Surrogate-model predictions

According to estimated HSE06 hybrid DFT, a complex of a calcium dopant on a hafnium site and a lithium interstitial defect in ferroelectric orthorhombic hafnium(IV) oxide has a binding energy for Ca_Hf⁰ + Li_i⁺¹ ⇌ (Ca_Hf–Li_i)⁺¹ (positive if bound) of 0.36 eV.